Output of a DFT surrogate for known or invented materials:

- ZnCoAlO4 (space group Imma): ML-r2SCAN E_f -2.18 eV per atom
- La2MgHfTe6 (space group P21/c), (10-1) surface: ML-r²SCAN+rVV10 γ_surf 0.58 J/m2
- La2(SeO4)3 (space group R-3c): ML-r2SCAN (remark: without LO-TO splitting) maximum zone-center phonon frequency (no LO-TO splitting) 972 cm⁻¹
- Pt2Si/Ge(111) interface: ML-r2SCAN interface energy 0.49 J/m2
- amorphous SiZrON (32 at.% Si, 6.6 at.% Zr, 30.1 at.% O and 31.3 at.% N): ML-r2SCAN (remark: a learned potential made the glass) low-frequency dielectric constant 8.7
- Na(110)/CaCN2(11-20) junction: ML-r²SCAN+rVV10 (remark: this method failed a lab check) work of separation W_sep 0.42 J/m2
- YMgCo10Ge2B2 (space group Cmce): ML-r²SCAN, quasi-harmonic to first order direction-averaged linear expansion coefficient αL(300 K) computed with the r2SCAN functional 11.5 10⁻⁶/K
- Al4GeAs2Se (space group I-4): ML-HSE06 high-frequency dielectric constant 8.6
- ScVO4 (space group I4_1/amd), (110) facet, from the bulk band edges: ML-r2SCAN ionization energy 8.36 eV
- amorphous germanium hafnium lithium gallium oxide (Ge0.49Hf0.32Li0.13Ga0.06O1.775): ML-r2SCAN (remark: a learned potential made the glass) low-frequency dielectric constant 11.2
- CaPtO3(110) covered by LuPO4(110): ML-r²SCAN+rVV10 with HSE06 band edges band offset VBM(LuPO4) − VBM(CaPtO3) -2.15 eV
- MgPt2Ga (space group P4/mmm), (110) surface: ML-r2SCAN γ_surf 1.25 J/m2
- interface of CdSe with In0.6875Al0.3125As0.875P0.125 on a (001) In0.875Al0.125As substrate: ML-HSE06 + SOC (remark: this method failed a lab check) band offset VBM(CdSe) − VBM(In0.6875Al0.3125As0.875P0.125) -0.65 eV
- Fe-Co-Zr-Si glass (15 at.% Co, 8 at.% Zr and 5 at.% Si, balance Fe): ML-r2SCAN (remark: a learned potential made the glass) mass density 7.56 g cm⁻³
- C7H6CuIN4 (space group P-1): ML-r²SCAN+rVV10 electron effective mass 5.9 m0
- CeThO4 (space group P4/mmm): ML-r2SCAN effective mass of a hole (m*h) 1.36 m0